Ni-In compound NiIn2 (#70) by ML-DFT-r2SCAN => density of states at the Fermi level with spin-orbit coupling 0.421 per eV per atom
Ta-Mo compound TaMo2 (#194) by ML-DFT-r2SCAN => density of states at the Fermi level with spin-orbit coupling 0.545 per eV per atom
La4In3Ni3Ir3Rh3 (P-1) by ML-DFT-r2SCAN => μ_0M_s 0.037 T
Rh2Os2Ba3Cs4Cl4F20 (#69) by ML-r2SCAN+rVV10 => density-of-states mass of conduction electrons 16.5 mₑ
Ca9Zr10Ag2Pd2 (I-43m) by ML-DFT-r2SCAN => ε″ (interband, 0.5 eV) 67
Sr-Au-Sn compound Sr3Au2Sn3 (#63) by ML-DFT-r2SCAN => ε″ (interband, 3 eV) 11.1
Au3TiTe4 (P-43m) by ML-DFT-r2SCAN => imaginary part of the dielectric constant at a wavelength of 633 nm 9.6
Sc-V-Pt-Rh compound Sc14V21Pt3Rh2 (#139) by ML-DFT-r2SCAN => imaginary part of the dielectric constant at a wavelength of 633 nm 22.3
Zn3Fe3NiGe4 (Immm) by ML-DFT-r2SCAN => ρλ along the worst axis 46.2 ×10⁻¹⁶ Ω m²
cesium sodium silver phosphide Cs3NaAg2P2 (#6) by ML-r2SCAN+rVV10 shifted to the HSE06 gap => optical absorption edge at 1 μm⁻¹ (direct transitions only) 1.70 eV
Ta-Ni-Pb compound TaNiPb (#62) by ML-DFT-r2SCAN => stiffness matrix element C66 40.9 GPa
MnCaO2Cl (#12) by ML-r2SCAN+U shifted to the HSE06 gap => refractive-index anisotropy at 589 nm 0.227
zinc tin bismuth fluoride ZnSn2BiF12 (#2), temp. 300 K by ML-DFT-r2SCAN => phonon thermal diffusivity D_ph 0.46 mm²/s
SrY2BiSb (P21/m) by ML-r2SCAN+rVV10 => shear wave velocity 2.00 km/s
Zr3CoFe2C6 (Amm2) by ML-DFT-r2SCAN => max. atomic moment 1.81 μB
La-Ag-Ir-Al compound La2AgIrAl4 (#38) by ML-DFT-r2SCAN => E 100 GPa